Estimates, from a fitted model

For each compound: ML-estimated out-of-plane lattice constant [nm]; ML-estimated bulk modulus K [GPa]; ML-estimated energy of formation [eV/atom]; ML-estimated melting point [K]; ML-estimated shear modulus [GPa]
tetragonal LiCsSe [No. 129], 0.79 20.9 -1.38 1065 12.4
trigonal AlLiP$_2$Se$_6$ [No. 163], 1.37 30.5 -0.61 882 15.6
trigonal FeWCl$_6$ [No. 163], 1.50 17.5 -1.06 680 10.6
hexagonal Nb$_{0.64}$B$_2$Mo$_{0.36}$ [No. 191], 0.401 288 -0.62 3057 211
tetragonal TaAsGe [No. 129], 0.81 165 -0.46 1820 95
rhombohedral AgH$_{24}$Mn$_3$NaO$_{24}$S$_4$ [No. 161], 1.22 31.5 -1.25 570 13.3
hexagonal AuScP [No. 186], 0.72 113 -0.96 1626 47.9
trigonal Ag$_3$NaLi$_2$C$_6$N$_6$ [No. 162], 0.84 23.3 0.07 545 9.7
tetragonal Sn$_3$NiHf [No. 107], 1.12 103 -0.40 1266 48.8
tetragonal Re$_4$CrTb$_2$Si$_2$ [No. 139], 0.67 177 -0.43 2073 79
rhombohedral AgMo$_6$Se$_8$ [No. 148], 1.20 61 -0.52 1372 23.2
Hf3Al0.45Si1.55 [P4/mbm], 0.408 142 -0.76 2437 92
tetragonal Cu$_{12}$Tl$_7$Pb$_8$Ba$_8$O$_{39}$ [No. 139], 2.02 87 -1.39 1300 43.8
rhombohedral GaH$_3$ [No. 167], 1.02 9.6 0.18 257 9.4
tetragonal GdCu$_{3.1}$Ga$_{8.9}$ [No. 139], 0.92 93 -0.28 979 50
tetragonal Cu$_2$Pr$_3$C$_2$N$_3$ [No. 139], 1.35 115 -0.79 1603 58
tetragonal BiZnK [No. 129], 0.84 25.8 -0.36 924 14.0
ZrReCa [P-62m], 0.73 83 -0.11 1627 34.5
tetragonal Co$_2$ZrGe$_2$ [No. 139], 1.02 158 -0.57 1736 80
rhombohedral Mo$_{15}$Cs$_2$Sb$_{19}$ [No. 167], 1.06 60 -0.15 1520 34.1
rhombohedral Sm$_2$PbTe$_2$S$_2$ [No. 166], 2.81 50 -1.54 1564 25.9
hexagonal TlSb$_2$ [No. 191], 0.473 35.7 -0.03 567 14.0
rhombohedral FePSe$_{2.27}$S$_{0.73}$ [No. 148], 1.63 32.9 -0.36 981 18.1
tetragonal Cu$_6$Mg$_2$As$_5$ [No. 139], 1.28 76 -0.22 1061 28.1
tetragonal MgPt$_2$Y$_2$ [No. 127], 0.407 96 -1.01 1709 35.4
hexagonal Ni$_6$As$_4$Se [No. 187], 0.425 136 -0.36 1291 48.0
Sr2ZnSi2S6O [P-421m], 0.59 56 -1.74 1347 25.0
NaCuBP2O11 [P6_1], 1.13 30.5 -1.81 771 19.6
Eu0.93Er0.07Mn2As2 [P-3m1], 0.75 48.4 -0.85 1592 35.0
tetragonal Zn$_2$PrO$_6$ [No. 137], 0.69 132 -1.80 1375 47.8
Nb3C2Pd [P63/mmc], 1.39 233 -0.57 2327 95
CeGe3Ru [No. 107], 1.00 99 -0.65 1468 48.0